Machine-learning estimates, not calculations

estimated r2SCAN+rVV10 predicts that TiRe(110) on top of K2Pt(110) (remark: this method failed a lab check: work of separation) has a W_sep of 2 J/m^2.

estimated r2SCAN+rVV10 gives hexagonal Co(0001) on top of SrMg2Bi2(10-11) (remark: this method failed a lab check: work of separation) a W_sep of 1.4 J/m^2.

estimated r2SCAN+rVV10 predicts that P4/mbm Hf3Si2(111) on I4/mcm Ta2Si(211) has a W_sep of 4 J/m^2.

estimated r2SCAN+rVV10 gives Li2SiO3(100) with a Ce(111) overlayer (remark: this method failed a lab check: a work of adhesion's change between two substrates) a W_sep of 1 J/m^2.

estimated r2SCAN+rVV10 gives Rh2S3(010) on top of ferroelectric orthorhombic HfO2(110) a W_sep of 1.2 J/m^2.

estimated r2SCAN+rVV10 predicts that ZrPtGe(100) on top of BeTe(110) (remark: this method failed a lab check: work of separation) has a W_sep of 1.8 J/m^2.

estimated r2SCAN+rVV10 predicts that Pm-3m TmIn3(100) on P4/mbm RbAlF4(001) (remark: this method failed a lab check: work of separation) has a W_sep of 0.3 J/m^2.

estimated r2SCAN+rVV10 gives NiB(111) on top of Pt(100) a W_sep of 4.3 J/m^2.

estimated r2SCAN+rVV10 predicts that P63/mmc Ta2AlC(0001) on Pm-3m PrMg(110) has a W_sep of 3 J/m^2.

estimated r2SCAN+rVV10 gives P63/mmc NiSb(0001) on Fm-3m Co2FeAl(100) a W_sep of 3.3 J/m^2.

estimated r2SCAN+rVV10 gives BaF2(110) on top of CuAlSe2(101) a W_sep of 0.6 J/m^2.

estimated r2SCAN+rVV10 gives HfH2(101) on top of Cr3C(010) a W_sep of 3.9 J/m^2.

estimated r2SCAN+rVV10 gives Hf5Ge3(10-10) on top of Pb(100) a W_sep of 2.2 J/m^2.

estimated r2SCAN+rVV10 gives Ti3AlC(100) on top of ZrSi2(010) a W_sep of 4.1 J/m^2.

estimated r2SCAN+rVV10 gives CaTiO3(010) on top of NdSF(001) a W_sep of 1.3 J/m^2.

estimated r2SCAN+rVV10 gives InS(010) on top of NaErS2(10-11) a W_sep of 0.8 J/m^2.